Every entry in this file is a machine-learned estimate of what the listed functional would return, not a calculated or measured result. Some random noise has been added.

ML-estimated hybrid DFT (HSE06) total binding energy for a vacant site bordered by three Mg and one Sn in substitutional positions in Si (remark: all defects neutral): 5.91 eV.
The ML-estimated hybrid DFT (HSE06) data give the incremental interstitial binding energy for Ru at an interstitial site trapped by a vacant site bordered by one Sb in substitutional positions in Ge (remark: all defects neutral) as 3.5 eV.
With the ML-estimated hybrid DFT (HSE06) functional, the interstitial trapping energy (energy before capture minus energy after, neutral charge states throughout) for diamond-cubic Ge (Fd-3m) containing Co at an interstitial site attached to a cluster of four Se substituted next to a vacancy works out to 1.5 eV.
At the ML-estimated hybrid DFT (HSE06) level, the E_bind (neutral defects, positive = bound) for a complex of a vanadium interstitial and a substitutional Be dopant in silicon (Si) is 2.28 eV.
Density functional theory with ML-estimated hybrid DFT (HSE06) puts the association energy for neutral defects (positive means attraction) for a chromium–tungsten defect pair (Cr_i–W_i) in Ge at 1.4 eV.
The ML-estimated hybrid DFT (HSE06) value of the binding energy (neutral defects, energy released on pairing) for a Ba-on-Ge substitution adjacent to an Ag interstitial in zinc-blende Si₀.₅Ge₀.₅ (ordered alloy structure) is 2.5 eV.
Note that the ML-estimated hybrid DFT (HSE06) Eb (energy cost of separating the pair) for neutral pair from neutral constituents for a S_i-Na_Si pair in zinc-blende SiGe (atomically ordered alloy) is 2.8 eV.
System: a lithium-on-silicon substitution next to a hydrogen interstitial in zinc-blende SiGe (F-43m, long-range-ordered alloy); functional: ML-estimated hybrid DFT (HSE06); binding energy (positive if they attract) (between neutral defects): about 2.11 eV.
For Ta on Ge's site next to interstitial Fe in zinc-blende SiGe (F-43m, an ordered alloy), the pair binding energy (neutral pair from neutral constituents, positive means attraction) expected from ML-estimated hybrid DFT (HSE06) is about 1.29 eV.
